Surrogate-model predictions

ML-r2SCAN+rVV10 run on CaTi2O4(001) on an Y2Si2O7(010) substrate (remark: this method failed a lab check: work of separation) finished: work of separation = 1.73 J/m²
ML-r2SCAN+rVV10 run on V3Sn(100) on a ScNi2(100) substrate finished: work of separation = 4.8 J/m²
ML-r2SCAN+rVV10 run on SrCuAs(10-10) on a cubic SrZrO3(100) substrate finished: work of separation = 1.05 J/m²
ML-r2SCAN+rVV10 run on wurtzite-type BeO(11−20)/Pt(111) interface (remark: this method failed a lab check: a work of adhesion's change between two substrates) finished: work of separation = 0.86 J/m²
ML-r2SCAN+rVV10 run on R-3m Pt2Te3(0001) on P63/mmc Ru(10-11) finished: work of separation = 2.16 J/m²
ML-r2SCAN+rVV10 run on VSi-terminated A15-type V3Si(001)/Mg(0001) interface (remark: this method has passed no lab check, and failed one on pairs that react) finished: work of separation = 2.2 J/m²
ML-r2SCAN+rVV10 run on Cu6Sn5(100) on a Mo3Ga(110) substrate finished: work of separation = 3.97 J/m²
ML-r2SCAN+rVV10 run on YH2(110) on a cubic ZrO2(110) substrate (remark: this method failed a lab check: work of separation) finished: work of separation = 2.97 J/m²
ML-r2SCAN+rVV10 run on ZrIr3(111) on a Th(111) substrate finished: work of separation = 4.1 J/m²
ML-r2SCAN+rVV10 run on LaPt2(111) on a HfS2(0001) substrate (remark: this method failed a lab check: work of separation) finished: work of separation = 1.5 J/m²
ML-r2SCAN+rVV10 run on Ti5Se4(110) on a fcc Co(100) substrate finished: work of separation = 2 J/m²
ML-r2SCAN+rVV10 run on Fm-3m Pt(100) on Cmce Ga(111) finished: work of separation = 4.3 J/m²
ML-r2SCAN+rVV10 run on I4/mcm Zr2Ni(110) on P-31c Ti6O(10-10) finished: work of separation = 4.16 J/m²
ML-r2SCAN+rVV10 run on Bi(01-12) on a GdNbO4(010) substrate (remark: this method failed a lab check: work of separation) finished: work of separation = 0.33 J/m²
ML-r2SCAN+rVV10 run on PrHg(110) on a SiC(110) (F-43m) substrate (remark: this method failed a lab check: work of separation) finished: work of separation = 2.51 J/m²
ML-r2SCAN+rVV10 run on IrO2(100) on a HgCdTe2(100) [zincblende (110)] substrate (remark: this method failed a lab check: work of separation) finished: work of separation = 1.25 J/m²
ML-r2SCAN+rVV10 run on CuSe2(001) on a Pt2Si(101) substrate finished: work of separation = 1.39 J/m²
ML-r2SCAN+rVV10 run on AlB2-type YSi2(11-20) on a CoAl(100) substrate finished: work of separation = 4.87 J/m²
ML-r2SCAN+rVV10 run on Co2B(101) on a MoGe2(001) substrate finished: work of separation = 3.71 J/m²
ML-r2SCAN+rVV10 run on hexagonal MoTe2(0001) on a Ge2Sb2Te5(0001) substrate finished: work of separation = 0.26 J/m²
ML-r2SCAN+rVV10 run on Ba2Nb5O9(001) on a TiAlN2(001) [rock salt (100)] substrate finished: work of separation = 3.05 J/m²
ML-r2SCAN+rVV10 run on YPt2(100) on a TiSe(10-10) substrate finished: work of separation = 1.93 J/m²
ML-r2SCAN+rVV10 run on TaGe2(10-10) on a Ga2AsP(100) [zincblende (110)] substrate (remark: this method failed a lab check: work of separation) finished: work of separation = 1.64 J/m²
ML-r2SCAN+rVV10 run on BaZrO3(110) on a Bi2Al4O9(100) substrate finished: work of separation = 1.22 J/m²